compound & symmetry & system & theory & γ$_{surf}$ [J m-2] \\
\hline
MgIn$_2$Te$_4$(110) surface & Fd$\bar{3}$m & - & ML-r2SCAN+rVV10 & 0.4 \\
Sb$_4$SeS$_2$(01$\bar{1}$2) surface & R$\bar{3}$m & - & ML-DFT (r2SCAN) & 0.3 \\
Sr$_2$ZrSnO$_6$(210) surface & Fm$\bar{3}$m & - & ML-DFT (r2SCAN) & 1.5 \\
GeBe$_4$Ir$_7$(02$\bar{2}$1) surface & R3 & - & ML-DFT (r2SCAN) & 2.4 \\
TlInCu2Ni6S8 & R3 & (10-10) surface & ML-DFT (r2SCAN) & 0.6 \\
Cs$_2$MoS$_4$(210) surface & Pnma & - & ML-r2SCAN+rVV10 & 0.3 \\
Ti3Be2N & P4132 & (100) surface & ML-DFT (PBEsol) & 2.5 \\
Hf$_4$Sc$_4$AlGe$_3$(30$\bar{3}$1) surface & P$\bar{6}$m2 & - & ML-DFT (PBEsol) & 1.7 \\
C$_4$S$_4$(100) surface & C2/c & - & ML-DFT (r2SCAN) & 0.0 \\
CaYMg$_{14}$(11$\bar{2}$0) surface & P$\bar{6}$m2 & - & ML-DFT (r2SCAN) & 0.8 \\
Cs$_2$LaYAg$_4$S$_6$(100) surface & P2$_1$/c & - & ML-DFT (r2SCAN) & 0.4 \\
Cu$_4$V$_2$O$_9$(100) surface & P2$_1$ & - & ML-DFT (r2SCAN) & 0.6 \\